Estimated by a model fitted to DFT

Crystal, Functional, Separation work [J m-2]
cubic ZrRu(110) with a cubic CoSi₂(110) overlayer, surrogate r2SCAN+rVV10, 4.1
hexagonal Nb₂AlC(0001) with a trigonal Ti₃O(101̄0) overlayer, surrogate r2SCAN+rVV10, 4.1